ML estimates for materials that may not exist.

Calculations on a tin contact on zinc oxide (10-10) with ML-r2SCAN with HSE06 band edges (remark: this method failed a lab check) yield an electron barrier height of -0.10 eV.
Calculations on hafnium diselenide monolayer supported on 1T-TaS2 with ML-r2SCAN+rVV10 with HSE06 band edges (remark: this method failed a lab check) yield an electron barrier height of 0.46 eV.
Calculations on ruthenium diarsenide (010) [Pnnm] on a molybdenum disulfide (0001) [P63/mmc] substrate with ML-r2SCAN+rVV10 with HSE06 band edges yield a ΔE_v (film relative to the substrate) of -0.21 eV.
With ML-r2SCAN meta-GGA, we obtain for Cd3Bi3Br2Cl3O9 (space group Cmce) an estimated band gap of 2.49 eV.
With ML-r2SCAN+rVV10, we obtain for Li3Al2Sb5Pt4Rh6 (space group Fm-3m, cubic) an estimated band gap of 0.00 eV.
With ML-r2SCAN meta-GGA, we obtain for LiBaO(0 0 1) surface (space group P4/nmm, tetragonal) a surface energy per unit area of 0.28 J/m^2.
Calculations on a hafnium disilicide contact on diamond(111) with ML-r2SCAN meta-GGA yield an interface energy of 2.68 J/m^2.
With ML-r2SCAN meta-GGA, we obtain for LaZr2Ni4SbP2 (space group Pm, monoclinic) a bulk modulus of 139 GPa.
Calculations on potassium sulfide (111) [Fm-3m] on molybdenum mononitride (11-20) [P63mc] with ML-r2SCAN+rVV10 (remark: this method failed a lab check) yield an ideal work of separation (W_sep) of 0.94 J/m^2.
Calculations on non-crystalline 72.9ZrO2-22.9TiO2-4.2Ta2O5 (mol%) with ML-r2SCAN meta-GGA (remark: a learned potential made the glass) yield an ε_s of 24.6.
Calculations on MgTl5Te8 (space group C2, monoclinic) with ML-r2SCAN+rVV10 yield a bulk modulus of 24.0 GPa.
With ML-HSE06 hybrid DFT, we obtain for a substitutional Co impurity at the Cu site in copper(I) oxide (space group Pn-3m, cubic) (remark: further charges may be stable) an acceptor level (0/−1) above E_v of 1.98 eV.